{"compound": "Ra6Sr2Bi2O13", "space_group": "P-1", "system": "N_O", "method": "ML-HSE06", "remark": "further charges may be stable", "transition level above valence band (+1/0) [eV]": 1.50}